Q: What does ML-r2SCAN meta-GGA give for Ba6NaIn2C (No. 12)?
A: The C33 is 27 GPa.

Q: What does ML-r2SCAN meta-GGA give for Ga3Co2Ni18Ru (No. 123)?
A: The C33 is 289 GPa.

Task: estimate the ML-r2SCAN meta-GGA result for BaPr2Sc2O7 (No. 139).
Answer: C33 250 GPa

Q: What does ML-r2SCAN+rVV10 give for Ga2SbAs (No. 33)?
A: The C33 is 126 GPa.

Task: estimate the ML-r2SCAN meta-GGA result for Sr2Ca6Ga4Ge3O4 (Amm2).
Answer: C33 112 GPa

Task: estimate the ML-r2SCAN meta-GGA result for VFe2PdB4 (No. 167).
Answer: C33 417 GPa

Task: estimate the ML-r2SCAN meta-GGA result for Zr2Ga4Co3Au2 (No. 139).
Answer: C33 214 GPa

Task: estimate the ML-r2SCAN meta-GGA result for Ta6Ni3BiRu5Se5 (I4/mmm).
Answer: C33 83 GPa

Task: estimate the ML-r2SCAN meta-GGA result for Y4Mg3In (No. 26).
Answer: C33 88 GPa

Q: What does ML-r2SCAN meta-GGA give for Ca2RuGe2 (No. 12)?
A: The C33 is 115 GPa.

Task: estimate the ML-r2SCAN+U result for TiPbO4 (No. 13).
Answer: C33 276 GPa

Task: estimate the ML-r2SCAN meta-GGA result for YPdRu2C (No. 123).
Answer: C33 381 GPa

Task: estimate the ML-r2SCAN meta-GGA result for Y2Ir4SbAs3 (No. 115).
Answer: C33 244 GPa

Task: estimate the ML-r2SCAN+U result for MgMn2Sb4O12 (No. 1).
Answer: C33 144 GPa

Q: What does ML-r2SCAN meta-GGA give for Y7Sc7SnPd9Rh15 (P-31m)?
A: The C33 is 208 GPa.

Q: What does ML-r2SCAN meta-GGA give for IrRu3 (No. 187)?
A: The C33 is 625 GPa.